Estimates for ideal, clean interfaces

crystal; theory; ideal work of separation (W_sep) [J m-2]
P42/mnm RuO2(101) on Pmmn Cu3Sn(021); ML-r2SCAN+rVV10; 1.47
Co2FeAl (110) (Fm-3m) grown on Hf3Te2 (001) (I4/mmm); ML-r2SCAN+rVV10; 0.86
Ag (111) (Fm-3m) grown on Ti5Al2C3 (0001) (R-3m); ML-r2SCAN+rVV10; 3.24
Fm-3m CoSi2(110) on Fd-3m LuIr2(100); ML-r2SCAN+rVV10; 3.81